Surrogate-model predictions for possibly hypothetical materials.

L21 Co2FeAl (100)/β-TeO3 (0001) Schottky contact / ML-r²SCAN+rVV10 with HSE06 band edges (remark: this method failed a lab check) / electron barrier -0.3 eV
crystalline Mo3ScN4 on amorphous HfO2 / ML-r²SCAN (remark: a learned potential made the glass; this method failed a lab check) / effective work function 3.8 eV
C17H14O5S in P-1, S vacancy migration, ion charge: 2, path: the easiest / ML-HSE06 on a learned potential's paths / migration barrier 1.7 eV
La3TlO(001) surface in Pmma / ML-RPBE / adsorption energy of N by RPBE -1.8 eV
cubic CdS (110)/monoclinic ZrSe3 (001) junction / ML-r²SCAN+rVV10 with HSE06 band edges / valence offset (film less substrate) -0.5 eV
Ta3Rh in contact with a-Al2O3 / ML-r²SCAN (remark: a learned potential made the glass) / unrelaxed work of separation 2.8 J/m²
2D layered perovskite Cs3Sb2I9(01-14) surface / ML-r²SCAN+rVV10 / ionization potential 5.8 eV
GdPaO4 in I41/amd, Pa vacancy / ML-r²SCAN with HSE06 band edges (remark: further charges may be stable) / transition level above valence band (+1/0) 1.1 eV